Estimates, from a fitted model

For each compound: ML-estimated Debye temperature [K]; ML-estimated polycrystalline shear modulus [GPa]; ML-estimated thermal conductivity [W/(m K)]; ML-estimated melting point T_m [K]; ML-estimated enthalpy of formation [eV/atom]
AgGaZnSe3: 223 22 0.92 1215 -0.63
Ru0.52Rh0.48: 487 150 100 2266 0.01
Bi2Fe3O2: 190 23 4.12 1064 -0.68
Hf2La7As10P5: 268 44 4.85 1737 -1.3
BiRu: 200 48 10.2 1295 0.17
Mn4Sn5: 279 41 7.9 1059 -0.09
LuCu4O: 279 48 30.8 1462 -0.75
Ga2SbP: 338 43 11.1 1145 -0.35
V2W: 352 62 44.8 2446 -0.06
BiCuNb (P6_3/mmc, No. 194): 215 43 7.8 1266 -0.01
V0.6Nb0.4Fe0.9Sb: 332 63 8.4 1599 -0.27
Zn41V8: 330 51 29.6 1050 -0.07
BaPtGe0.6Si2.4: 339 55 21.5 1523 -0.65
XeN2: 141 7.8 3.42 414 0.31
Cu4CdGd: 270 44 28.9 1234 -0.22
MnO5P8H6: 303 14 2.80 598 -0.76
S0.8244Te0.0916Ta0.168Al0.916: 328 35 2.84 1443 -1.0
SbGe: 218 24 17.5 716 -0.02
Zn2MoP12: 490 58 6.0 1170 -0.28
Ar2Co3Pb3: 178 26 8.7 858 0.04
InPd2Lu: 231 39 31.7 1757 -0.9
Ga5SiB2 (I4/mcm): 362 49 29.1 758 -0.02
V4Ni2Te8: 203 28 1.67 1181 -0.43
Al2Co2Sr: 336 40 17.5 1300 -0.27
Na0.019K0.931Ni1.86Se2: 207 18 2.56 1161 -0.63
PtPrSi: 243 40 6.0 1937 -1.2
Pt4Ga12Ba: 244 34 14.2 1126 -0.56
LaP2N2: 441 59 6.3 1716 -1.0
CoSb2S4: 218 15 1.38 875 -0.36
V0.25Hf0.75Si2: 513 110 23.8 1941 -0.55